hexagonal WSe2(0001)/rhombohedral SnSb2Te4(0001) interface; ML-r2SCAN+rVV10 with HSE06 band edges; ΔEv (WSe2 relative to SnSb2Te4): -0.4 eV
tetragonal PrOBr(001)/cubic RbI(100) interface; ML-r2SCAN+rVV10 with HSE06 band edges (remark: 4f levels left out); ΔEv (PrOBr relative to RbI): -1.5 eV
tetragonal AlGaAs2(001) [zincblende (100)]/orthorhombic Ba2ZnAs2(010) interface; ML-r2SCAN+rVV10 with HSE06 band edges; ΔEv (AlGaAs2 relative to Ba2ZnAs2): -0.2 eV
Fm-3m MgSe(100) on P-3m1 Ba3MgNb2O9(01-11); ML-r2SCAN+rVV10 with HSE06 band edges; ΔEv (MgSe relative to Ba3MgNb2O9): 2.7 eV
monoclinic ZrS3(001)/palmierite-type Ba3V2O8(0001) interface; ML-r2SCAN+rVV10 with HSE06 band edges; ΔEv (ZrS3 relative to Ba3V2O8): -0.8 eV
orthorhombic Zn2SnO4(100) [spinel (110)]/C-type Lu2O3(110) interface; ML-r2SCAN+rVV10 with HSE06 band edges; ΔEv (Zn2SnO4 relative to Lu2O3): 0.2 eV
monoclinic YNbO4(010)/orthorhombic LiC(011) interface; ML-r2SCAN+rVV10 with HSE06 band edges; ΔEv (YNbO4 relative to LiC): -1.6 eV
cubic ZnS(110)/zircon-type HfSiO4(110) interface, coincidence cell 2; ML-r2SCAN+rVV10 with HSE06 band edges; ΔEv (ZnS relative to HfSiO4): 2.9 eV
orthorhombic MoO3(100)/orthorhombic Sr2Sn(001) interface; ML-r2SCAN+rVV10 with HSE06 band edges; ΔEv (MoO3 relative to Sr2Sn): -3.0 eV
trigonal Ge2As2Te5(0001)/tetragonal Cu2HgSiTe4(103) interface; ML-r2SCAN+rVV10 with HSE06 band edges; ΔEv (Ge2As2Te5 relative to Cu2HgSiTe4): 0.0 eV
rhombohedral CdCl2(0001)/tetragonal Cu2CdSiTe4(001) interface; ML-r2SCAN+rVV10 with HSE06 band edges; ΔEv (CdCl2 relative to Cu2CdSiTe4): -4.2 eV
trigonal CaZn2As2(10-11)/cubic Si(100) interface, coincidence cell 4; ML-r2SCAN+rVV10 with HSE06 band edges; ΔEv (CaZn2As2 relative to Si): 0.3 eV